Surrogate-model predictions

zinc-blende indium phosphide, Mo interstitial migration, q = +3
functional: surrogate HSE06
migration barrier: 1.72 eV

2H-tungsten diselenide [P6$_3$/mmc], defect pair of an interstitial Cu atom and a substitutional Fe impurity at the W site
functional: estimated HSE06
binding energy (positive if they attract) (between neutral defects): 0.2 eV

wurtzite aluminum nitride, defect pair of a substitutional Mn impurity at the Al site and a substitutional B impurity at the Al site
functional: estimated HSE06
remark: shallow levels aren't counted
transition level above valence band (+2/+1): 0.84 eV

monoclinic gallium(III) oxide, defect pair of an interstitial Li atom and an interstitial H atom
functional: ML-predicted HSE06
remark: shallow levels aren't counted
transition level above valence band (+2/0): 4.06 eV

α-gallium nitride, defect pair of an interstitial vanadium atom and an interstitial Fe atom
functional: ML-HSE06
remark: shallow levels aren't counted
transition level above valence band (+4/+3): 0.48 eV

diamond (carbon), defect pair of Sn on a lattice site and Br on a lattice site
functional: surrogate HSE06
binding energy (positive if they attract) (Br_C(-1) + Sn_C(0) → Br_C–Sn_C(-1)): 1.06 eV

diamond cubic silicon [Fd$\bar{3}$m], defect pair of an interstitial Fe atom and an interstitial Cu atom
functional: ML-predicted HSE06
remark: shallow levels aren't counted
transition level above valence band (+2/+1): 0.29 eV

beta-silicon nitride [P6$_3$/m], defect pair of a substitutional Y impurity at the Si site and a substitutional Ge impurity at the Si site
functional: ML-HSE06
remark: shallow levels aren't counted
transition level above valence band (-1/-3): 5.01 eV

3C-silicon carbide, diffusion of the $\mathrm{W_{C}}$-$\mathrm{V_{C}}$ complex, q = +1
functional: ML-predicted r2SCAN
migration barrier: 5.08 eV

rutile tin dioxide, defect pair of a substitutional Na impurity at the Sn site and a substitutional Ga impurity at the Sn site
functional: surrogate HSE06
remark: shallow levels aren't counted
transition level above valence band (-1/-2): 1.28 eV

CuAu-type InGaAs$_2$, defect pair of a substitutional Ti impurity at the In site and a substitutional Si impurity at the In site, ordered alloy structure
functional: surrogate HSE06
binding energy (positive if they attract) (Fermi level at the valence band's top): -0.31 eV

rutile GeO2 [P42/mnm], Ti on Ge's site next to interstitial Mn
functional: estimated HSE06
remark: shallow levels aren't counted
transition level above valence band (+4/+3): 0.42 eV

zinc-blende CdTe [F-43m], N on Te's site next to a vacancy of Te
functional: estimated HSE06
remark: shallow levels aren't counted
transition level above valence band (+1/-1): 1.33 eV

molybdenite (molybdenum disulphide) [P6$_3$/mmc], defect pair of an interstitial Co atom and a substitutional Ni impurity at the Mo site
functional: ML-estimated HSE06
binding energy (positive if they attract) (Ni_Mo(-2) + Co_i(0) → Ni_Mo–Co_i(-2)): 1.17 eV

InGaZnO$_4$ (IGZO) [P2/m], defect pair of a Zn interstitial and a substitutional Lu impurity at the In site, ordered alloy structure
functional: ML-predicted HSE06
binding energy (positive if they attract) (Lu_In(0) + Zn_i(+2) → Lu_In–Zn_i(+2)): 0.32 eV

zinc-blende SiGe, defect pair of an interstitial vanadium atom and an interstitial Cu atom, ordered alloy structure
functional: surrogate HSE06
binding energy (positive if they attract) (Cu_i(+1) + vanadium_i(+1) → Cu_i–vanadium_i(+2)): 0.19 eV